{"compound": "MnRhCuGa", "space_group": "F-43m", "method": "ML-r2SCAN meta-GGA", "sunlight absorbed by an opaque piece [%]": 41.2}
{"compound": "Al2 I1 Rh1 Zn1", "space_group": "I-4m2", "method": "ML-r2SCAN meta-GGA", "sunlight absorbed by an opaque piece [%]": 53.5}
{"compound": "Ir3 Nb2 Pt3", "space_group": "Pmmm", "method": "ML-r2SCAN meta-GGA", "sunlight absorbed by an opaque piece [%]": 38.6}
{"compound": "In1 Sc5 Se5", "space_group": "C2/m", "method": "ML-r2SCAN meta-GGA", "sunlight absorbed by an opaque piece [%]": 63.6}
{"compound": "Ba2 Ga1 In3 Pt5 Si3", "space_group": "P-3m1", "method": "ML-r2SCAN meta-GGA", "sunlight absorbed by an opaque piece [%]": 42.3}
{"compound": "Au1 Cr1 Ni1", "space_group": "P-62m", "method": "ML-r2SCAN meta-GGA", "sunlight absorbed by an opaque piece [%]": 40.0}
{"compound": "Al2 Au2 Ge3 Rh9 Sc13", "space_group": "Cmmm", "method": "ML-r2SCAN meta-GGA", "sunlight absorbed by an opaque piece [%]": 44.2}
{"compound": "La5 Pt6 Sr1", "space_group": "Immm", "method": "ML-r2SCAN meta-GGA", "sunlight absorbed by an opaque piece [%]": 47.3}
{"compound": "Au1 Bi1 Zr6", "space_group": "I4/mmm", "method": "ML-r2SCAN meta-GGA", "sunlight absorbed by an opaque piece [%]": 40.0}
{"compound": "Al1 Cr2 Sr1", "space_group": "Imm2", "method": "ML-r2SCAN meta-GGA", "sunlight absorbed by an opaque piece [%]": 49.6}
{"compound": "Al1 C4 Ga1 V5 Zr1", "space_group": "I4/mmm", "method": "ML-r2SCAN meta-GGA", "sunlight absorbed by an opaque piece [%]": 45.4}
{"compound": "Ga3 Ir1 Sc1", "space_group": "I4mm", "method": "ML-r2SCAN meta-GGA", "sunlight absorbed by an opaque piece [%]": 40.8}
{"compound": "Au1 Cd1 O2", "space_group": "Cmmm", "method": "ML-r2SCAN meta-GGA", "sunlight absorbed by an opaque piece [%]": 69.5}
{"compound": "As1 La4 P1 Sb2", "space_group": "P2/m", "method": "ML-r²SCAN+rVV10", "sunlight absorbed by an opaque piece [%]": 63.9}
{"compound": "CaPd3Y9", "space_group": "C2/m", "method": "ML-r2SCAN meta-GGA", "sunlight absorbed by an opaque piece [%]": 42.9}
{"compound": "Al42 Pd3 Sc5 Si3 Sn3", "space_group": "P-6m2", "method": "ML-r2SCAN meta-GGA", "sunlight absorbed by an opaque piece [%]": 25.4}